{"formula": "As1 Bi4 Cu5 Mn1 S12", "sg": "P2₁/c", "xc": "ML-r2SCAN meta-GGA", "energy separation to the next conduction band of the same spin [eV]": 0.03}
{"formula": "Al2 C1 Ge2 Nd2", "sg": "R3m", "xc": "ML-r2SCAN meta-GGA", "lowest unscreened intraband plasma energy over electric-field directions [eV]": 1.41}
{"formula": "Ra2 S4 Si1", "sg": "Pnma", "xc": "ML-r2SCAN + SOC", "valence-band linear Rashba/Dresselhaus spin-splitting coefficient [eV Å]": 0.0000}
{"formula": "Mn3 P5 Sr6", "sg": "P4₂mc", "xc": "ML-r2SCAN meta-GGA", "non-SOC r2SCAN band gap [eV]": 0.37}